{"formula": "Pd(001) on Ta2C(01−11) (anti-CdI2 structure)", "xc": "ML-r²SCAN+rVV10", "remark": "this method failed a lab check", "reversible work per unit area to separate the interface into two free surfaces [J m⁻²]": 4.6}